However they are worded, all statements below give machine-learned estimates of the named method's results, not calculations or measurements. Some random noise has been added.

If ML-r2SCAN is used for N at a site normally held by Si at an interface site in the amorphous HfSiO4/Si(001) stack (remark: an idealized interface; a learned potential made the glass), the resulting dopant segregation energy (positive if the dopant prefers the semiconductor interior to every interface site) is -1.6 eV.
At the ML-HSE06 level, the binding energy for the nearest-neighbour configuration of the vanadium-on-C substitution and the Ni interstitial in C (Fd-3m) (remark: all defects neutral) is 3.0 eV.
ML-r2SCAN+rVV10 predicts the relaxed film-substrate work of separation for zircon-type ScPO4(100) covered first with 5.3e14 Cl atoms per square centimetre and then with In(101) (remark: this method failed a lab check: a work of adhesion's change between two substrates) to be 0.8 J/m².
Result for the Cr(110)/Ta2C(01-12) (anti-CdI2 structure) interface with 4.4e14 Ti atoms per square centimetre (remark: this method has passed no lab check, and failed one on pairs that react), ML-r2SCAN+rVV10 level, relaxed separation work: 3.7 J/m2.
Modelling the Se_Ge substitutional defect with the Fe interstitial as its nearest neighbour in SiGe, ordered as zinc blende (the real alloy is random) (remark: all defects neutral) with ML-HSE06, one finds that the defect-defect binding energy is about 1.12 eV.
